Estimates, from a fitted model

For each compound: ML-estimated band gap [eV]; ML-estimated polycrystalline bulk modulus [GPa]
YSnTe$_3$ is 0.54 29.8
NdBr$_{2.91}$C$_{0.09}$ is 4.09 30.1
BaIn$_2$SiTe$_{0.15}$Se$_{5.85}$ is 2.34 34.7
GaGe$_4$Te$_8$ is 0.79 26.4
ZrCu3Bi6O10 is 1.50 65
RbCe$_2$AgIr$_2$S$_7$ is 1.11 61
Re$_3$Se$_7$F$_7$ (Pbcm) is 1.46 24.6
KBaYGe2O7 is 4.94 73
Cr$_{1.9}$Zn$_{0.1}$O$_3$ (Ia$\bar{3}$) is 3.15 226
Ag$_6$InSe$_{3.85}$S$_{0.15}$Cl (P6$_3$mc) is 1.10 45.9
KAsP$_2$O$_5$ is 4.13 23.3
Cs$_2$ReI$_6$ is 1.54 11.8
K$_2$H$_{22}$C$_{22}$Se$_2$S$_2$ is 2.71 9.8
Co0.72Ni0.28TiO3 is 2.20 180
Na$_2$HgCl$_4$ is 4.01 21.0
CdCu$_2$GeSe$_{0.3}$S$_{3.7}$ is 1.92 76